* Ba₄SrAu (No. 11): ML-DFT (r2SCAN) imaginary part of the dielectric constant due to interband transitions at 5 eV 2.30
* Al₄Ir₈Pd₇Ru₇Rh₇ (No. 47): ML-DFT (r2SCAN) imaginary part of the dielectric constant due to interband transitions at 5 eV 5.63
* Mg₆Pt₂Au (No. 164): ML-DFT (r2SCAN) imaginary part of the dielectric constant due to interband transitions at 5 eV 3.67
* CaMgCu₂ (No. 123): ML-DFT (r2SCAN) imaginary part of the dielectric constant due to interband transitions at 5 eV 3.58